Estimates from a network trained on simulations for materials that may not exist (not calculations).

We ran ML-HSE on BiTaO₄ (Cmc2₁, orthorhombic) and found that its sub-bandgap reflectance is 0.15.
When Na2BiF5 (P212121) is calculated with ML-HSE, the sub-bandgap reflectance is 0.043.
When InSbSe3 (P21/m) is calculated with ML-HSE, the sub-bandgap reflectance is 0.29.
When LaCrAuO₆ (P-31c, trigonal) is calculated with ML-r2SCAN+U and HSE06, the sub-bandgap reflectance is 0.17.
We ran ML-HSE on SrY₂PtO₅ (P4/mbm, tetragonal) and found that its sub-bandgap reflectance is 0.13.
We ran ML-r²SCAN on CaNa₆Br₈ (R-3, rhombohedral) and found that its sub-bandgap reflectance is 0.063.
We ran ML-HSE on NaZnPO₄ (P2₁, monoclinic) and found that its sub-bandgap reflectance is 0.046.
When Ca2ZrTiO6 (P4mm) is calculated with ML-HSE, the sub-bandgap reflectance is 0.11.
We ran ML-HSE on Sr₈Sb₄OF₂ (I4/mmm, tetragonal) and found that its sub-bandgap reflectance is 0.19.
When Cd₃Pd₂O₇ (I4/mmm, tetragonal) is calculated with ML-r²SCAN, the sub-bandgap reflectance is 0.26.
We ran ML-HSE on Sr₃LuRhO₆ (P-1, triclinic) and found that its sub-bandgap reflectance is 0.11.
We ran ML-r2SCAN+U and HSE06 on Ca₂YIn₂Fe₃HgO₁₂ (P-1, triclinic) and found that its sub-bandgap reflectance is 0.13.
We ran ML-HSE on CaFe₆O₄(PO₄)₄ (P-1, triclinic) and found that its sub-bandgap reflectance is 0.10.
When Sr₂YMoO₆ (C2/m, monoclinic) is calculated with ML-r2SCAN+U and HSE06, the sub-bandgap reflectance is 0.12.
When Ca₂NCl (R-3m, rhombohedral) is calculated with ML-HSE, the sub-bandgap reflectance is 0.12.
When CdZrO3 (Pnma) is calculated with ML-HSE, the sub-bandgap reflectance is 0.13.
When Ta₂Bi₃PO₁₂ (Cc, monoclinic) is calculated with ML-HSE, the sub-bandgap reflectance is 0.14.
We ran ML-r²SCAN on Na₄TiO₄ (P-1, triclinic) and found that its sub-bandgap reflectance is 0.058.
We ran ML-HSE on Ca₂Mn₂Ag₂Te₅O₂₀ (Cc, monoclinic) and found that its sub-bandgap reflectance is 0.11.
When I₄Cl₂O₉ (P4/nmm, tetragonal) is calculated with ML-HSE, the sub-bandgap reflectance is 0.12.
When Ba₂SrHfO₅ (P-1, triclinic) is calculated with ML-r²SCAN, the sub-bandgap reflectance is 0.11.
We ran ML-r²SCAN on AcUN3 (Pm-3m) and found that its sub-bandgap reflectance is 0.28.
When Y₂NiMnO₆ (P2₁/c, monoclinic) is calculated with ML-r2SCAN+U and HSE06, the sub-bandgap reflectance is 0.16.
We ran ML-r²SCAN on La₂PrBiO₆ (P2₁/c, monoclinic) and found that its sub-bandgap reflectance is 0.14.
When GaS3 (P-421m) is calculated with ML-r2SCAN and r2SCAN+rVV10, the sub-bandgap reflectance is 0.16.
We ran ML-HSE on MgNi2Cl6 (P42/mnm) and found that its sub-bandgap reflectance is 0.08.
When HgSrMgAsP (Cmc21) is calculated with ML-HSE, the sub-bandgap reflectance is 0.26.
When CaZnGe₂O₆ (I-42d, tetragonal) is calculated with ML-r2SCAN+U and HSE06, the sub-bandgap reflectance is 0.08.
We ran ML-HSE on CuNiSnO₄ (Imma, orthorhombic) and found that its sub-bandgap reflectance is 0.13.
We ran ML-r²SCAN on La₃AsO₇ (P-1, triclinic) and found that its sub-bandgap reflectance is 0.12.
We ran ML-r2SCAN+U+rVV10 and HSE06 on Rb₂GeI₆ (Fm-3m, cubic) and found that its sub-bandgap reflectance is 0.15.
When K₂RbS₄Br₂ (Pnma, orthorhombic) is calculated with ML-r2SCAN and r2SCAN+rVV10, the sub-bandgap reflectance is 0.09.